1. CaAg₆Cl₁₂ (space group P1): ML-r²SCAN gravimetric heat capacity at constant volume (298 K) 0.410 kJ/(kg K)
2. Zr₉Ni₂Si₄ (space group P4/mbm): ML-r²SCAN gravimetric heat capacity at constant volume (298 K) 0.329 kJ/(kg K)